Properties predicted by machine learning for materials that may not exist

Calculations on amorphous Sc57Ta43 oxide with ML-r²SCAN (remark: a learned potential made the glass) yield a predicted energy gap including band tails of 3.83 eV.
With ML-r2SCAN+rVV10 with HSE06 band edges, we obtain for Cu₂O(110) (Pn-3m) with a NbN(10-10) (P-6m2) overlayer (remark: this method failed a lab check) an n-type barrier height of 1.21 eV.
With ML-r2SCAN+rVV10, we obtain for the Os(0001)–Ta-terminated Ta₂N(10−11) interface (remark: this method failed a lab check) a separation work of 5.48 J/m^2.
With ML-r2SCAN+rVV10 with HSE06 band edges, we obtain for NaHoS₂(10-14) (R-3m) on a SnO(001) (P4/nmm) substrate (remark: 4f levels left out) a valence-band edge of NaHoS₂ above that of SnO of -1.30 eV.
Calculations on Ti-B metallic glass (18 at.% B, balance Ti) with ML-r²SCAN (remark: a learned potential made the glass) yield a formation energy of -0.11 eV atom⁻¹.
With ML-r2SCAN with HSE06 band edges, we obtain for a molybdenum-on-zirconium antisite defect (Mo_{Zr}) in orthorhombic ZrMoO₅ (space group Pnma, no. 62) (in the growth that favours it most) (remark: further charges may be stable) a formation energy with the Fermi level at midgap of 0.07 eV.
Calculations on monoclinic LiPO₂ (space group C2/m, no. 12) with ML-r2SCAN+U yield a K0 of 40.6 GPa.
Calculations on CoSi₂(110)/1L SnS with ML-r2SCAN+rVV10 yield an ideal work of separation (unrelaxed) of 1.46 J/m^2.
With ML-r²SCAN, we obtain for a (102)-oriented surface of monoclinic Mn₅Al₂Si₃ (space group P2₁, no. 4) a work function φ of 4.37 eV.
Calculations on AgNiMg (space group Pmmn) with ML-r²SCAN yield a predicted band gap of 0.00 eV.
With ML-r2SCAN+rVV10, we obtain for the (100) surface of RbLiMg2H2F4 (space group Immm) a surface energy σ of 0.67 J/m^2.
With ML-r²SCAN, we obtain for the Rb_Zr + Zr_Rb antisite pair in cubic Rb₂UZrO₆ (space group Fm-3m, no. 225) (charge: 0) a total energy change on exchanging the positions of two nearby atoms of 4.76 eV.
Calculations on trigonal ordered ZnTe₀.₅S₀.₅ (space group P3m1, no. 156) with ML-r2SCAN and r2SCAN+rVV10 yield a static dielectric constant ε0 of 10.0.
Calculations on the (112) surface of ErPdIr6 (space group P4/mmm) with ML-r²SCAN yield a work function φ of 4.70 eV.
With ML-r²SCAN, we obtain for monoclinic ZnGa₂HfS₆ (space group C2/m, no. 12) an isotropic average of the lattice thermal conductivity tensor at room temperature without isotopic disorder (phonon Boltzmann equation, r2SCAN meta-GGA) of 2.99 W/(m·K).
With ML-r2SCAN+U, we obtain for orthorhombic RbLiUCl₆ (space group P2₁2₁2₁, no. 19) a formation energy of -2.15 eV atom⁻¹.
Calculations on tetragonal Ti₄NbPd₃ (space group P4/mmm, no. 123) with ML-r²SCAN yield a K0 of 154 GPa.
With ML-r2SCAN with HSE06 band edges, we obtain for nitrogen substituting for oxygen (N_{O}) in trigonal BaNbSbO₆ (space group P-31c, no. 163) (remark: further charges may be stable) a (+/0) charge transition level above the VBM of 1.83 eV.
Calculations on Tm6Sc5In4As3S4 (space group P-6m2) with ML-r²SCAN yield a formation energy of -1.44 eV atom⁻¹.
With ML-r²SCAN, we obtain for rhombohedral Nb₆Mo (space group R-3m, no. 166) a formation energy of -0.02 eV atom⁻¹.
With ML-r2SCAN+rVV10, we obtain for hexagonal GeSe (space group P6₃/mmc, no. 194) a bare plasma frequency ωpl of 1.81 eV.
Calculations on tetragonal Cs₃CdCl₅ (space group I4/mcm, no. 140) with ML-r2SCAN and r2SCAN+rVV10 yield a static dielectric constant ε0 of 6.6.
Calculations on Sm on CdTe(110) with ML-r²SCAN yield an energy per unit interface area of -2.19 J/m^2.
Calculations on interstitial arsenic (Asᵢ) in monoclinic LaInAs₂O₈ (space group C2, no. 5) with ML-HSE06 (remark: further charges may be stable) yield a (+/0) charge transition level above the VBM of 4.15 eV.
With ML-HSE06 with spin–orbit coupling, we obtain for the junction between InₓGa₁₋ₓSb (x = 0.3125) and AlSb grown on InP(001) (remark: this method failed a lab check) a conduction-band edge of AlSb above that of In₀.₃₁₂₅Ga₀.₆₈₇₅Sb of 0.14 eV.
With ML-r²SCAN, we obtain for largely disordered HfSr on amorphous Al2O3 with 4.5 O/nm² between them (remark: a learned potential made the glass; this method failed a lab check) an EWF of 3.08 eV.
Calculations on a-Te-Ga-Si (28 at.% Ga and 26 at.% Si, balance Te) with ML-r2SCAN+D3 (remark: a learned potential made the glass) yield a predicted Eg excluding tail states of 1.43 eV.
Calculations on a-Ga-Al-O (cation ratio Ga:Al = 80:20) with ML-r²SCAN (remark: a learned potential made the glass) yield a formation energy of -2.42 eV atom⁻¹.
With ML-r²SCAN, we obtain for a (131)-oriented surface of monoclinic Ca₅YO₆ (space group C2/m, no. 12) a work function φ of 2.98 eV.
Calculations on CaO2S2 (space group P-3m1) with ML-HSE06 yield an electronic part of the relative permittivity (εel) of 3.45.
Calculations on La₂SiO₅(010) (P2₁/c) on an Ag₂SO₄(011) (Fddd) substrate with ML-r2SCAN+rVV10 with HSE06 band edges yield a valence-band edge of La₂SiO₅ above that of Ag₂SO₄ of -0.29 eV.
With ML-r2SCAN+rVV10, we obtain for CuGaS₂(101) (I-42d) with a ZnP₂(001) (P4₃2₁2) overlayer (remark: this method failed a lab check) an ideal work of separation (W_sep) of 0.74 J/m^2.